Machine-learning estimates, not calculations

Co2FeGa(100) on Pd3Te2(010) was studied in ML-estimated r2SCAN+rVV10, where its work of separation equals 3.07 J/m².
Within ML-estimated r2SCAN+rVV10, Ta5B6(010) on WC(10-10) is found to have a work of separation of 5.1 J/m².
LaCd(111) on FeP2(010) was studied in ML-estimated r2SCAN+rVV10 (remark: this method failed a lab check: work of separation), where its work of separation equals 2.81 J/m².
hexagonal MoTe2(0001) on InSe(0001) (P6_3/mmc) was studied in ML-estimated r2SCAN+rVV10, where its work of separation equals 0.26 J/m².